These calculated values have been blurred a little, so none is exact

- monoclinic HfO2, Ba on Hf's site next to Zr on Hf's site: approximate HSE06 (remark: the host may rearrange around Ba_Hf–Zr_Hf(+1); a lower state of Ba_Hf–Zr_Hf(+1) may be missing; the host may rearrange around Ba_Hf(+1); a lower state of Ba_Hf(+1) may be missing) energy lowering upon pairing, Ba_Hf(+1) + Zr_Hf(0) → Ba_Hf–Zr_Hf(+1) -0.27 eV
- α-Al2O3 (R-3c), N at a site normally held by O in the first coordination shell of the F-on-O substitution: approximate HSE06 binding energy for F_O(+1) + N_O(0) → F_O–N_O(+1) 0.47 eV
- silicon, B atom occupying a Si site next to a Se atom occupying a Si site: approximate HSE06 binding energy with pair and constituents neutral 1.15 eV